- Sc₃Mg₂Al₄ in C2/m, #12: ML-r2SCAN Young's modulus 131 GPa
- SnH₅C₂AsO₃ in Cc, #9: ML-r2SCAN+rVV10 Young's modulus 22.4 GPa
- CaMn₂F₆ in P3̄m1, #164: ML-r2SCAN+U Young's modulus 79 GPa
- NiIrPtAu in Pm-3m: ML-r2SCAN Young's modulus 203 GPa
- Nb₈N in I4/mmm, #139: ML-r2SCAN Young's modulus 139 GPa
- SrNiPdSc₅ in Imm2, #44: ML-r2SCAN Young's modulus 64 GPa
- TlCr3Se5 in C2/m: ML-r2SCAN Young's modulus 70 GPa
- PtAlCu in F4̄3m, #216: ML-r2SCAN Young's modulus 90 GPa